- LiAg₂F₆ (P3, trigonal): ML-r2SCAN meta-GGA predicted Eg (with SOC) 0.42 eV
- RuSiSe₃ (P3̄1m, trigonal): ML-GW (G₀W₀@r2SCAN) predicted Eg (with SOC) 1.39 eV
- GaSn₄Pd₃Au₆ (P4/mmm, tetragonal): ML-r2SCAN meta-GGA predicted Eg (with SOC) 0.00 eV
- BeTe₂ (P6̄m2, hexagonal): ML-GW (G₀W₀@r2SCAN) predicted Eg (with SOC) 1.03 eV